# Predictions of a model fitted to DFT for materials that may not exist

Calculations on FeGdKO$_3$ (Cmcm) with ML-r²SCAN+U and HSE06 yield a static dielectric constant of 12.9.
Calculations on Li$_8$GeO$_6$ (P1) with ML-r²SCAN yield a static dielectric constant of 7.9.